Estimates, from a fitted model

# ML-estimated mean atomic volume [Å³]; ML-estimated highest phonon frequency [cm^-1]; ML-estimated energy of formation [eV per atom]; ML-estimated modulus of compression [GPa]; ML-estimated temperature of fusion [kelvin]
FeLa2BaO5: 15.32, 673, -3.09, 107, 1992
Li0.5Na0.5PZn: 17.61, 381, -0.60, 52, 1232
TlAuBr3 (Pnma): 31.4, 220, -0.52, 17.0, 564
GaH7C2N4OF4: 9.52, 3517, -1.00, 20.6, 481
CoRb3I5: 43.4, 165, -1.26, 11.3, 735
NbKCsOF5: 18.06, 934, -3.16, 22.9, 873
TbSrF6: 13.54, 542, -4.08, 65, 1109
SnGd3O: 22.8, 283, -1.73, 82, 1954
GdMg2P2 (I4/mmm): 21.2, 325, -1.12, 65, 1919
Sc3CdO: 17.54, 420, -1.52, 105, 1940
WCo7: 11.39, 278, 0.00, 217, 1603
Ag3NaAs2O6F2: 13.78, 903, -1.35, 58, 853
NbBaNaHO4F: 13.85, 1826, -2.75, 60, 1280
H4SiC6Se2: 14.51, 3263, 0.07, 9.1, 525
ScAs12O5 (P21/c): 21.5, 591, -0.79, 33.4, 952
SnKCsBr4: 39.3, 159, -1.51, 10.3, 690
BaMn2(IO4)2: 15.59, 754, -1.58, 48.4, 1191
TlNa5H2SO8: 12.27, 1883, -1.63, 44.1, 896
AgEuS2: 22.0, 258, -1.39, 64, 1452
Sb4AuCl4: 29.6, 283, -0.52, 20.8, 551
CdCaBP2H3O10: 10.28, 2332, -2.26, 72, 1121
Cu3Ga4: 14.81, 250, -0.12, 100, 715
TlP4O10: 14.12, 1316, -2.23, 32.4, 837
NiPd1.6Pt0.4P2: 13.43, 444, -0.55, 172, 1269
Co0.08Re0.92Si: 13.40, 462, -0.35, 256, 2026
BiH7Al4SCl2O2: 16.71, 2458, -1.07, 18.4, 673
Fe3P15I2: 17.81, 516, -0.31, 85, 1248
Sr2SiCo2O6: 13.00, 893, -2.59, 109, 1752
TmSb2: 26.4, 170, -0.77, 64, 1530
Tc4Br8O9: 23.3, 949, -0.93, 11.4, 448
NiH11Cl3O9: 10.71, 3081, -0.67, 19.3, 428
Bi0.9Ge0.1Rh: 19.90, 228, -0.26, 126, 1231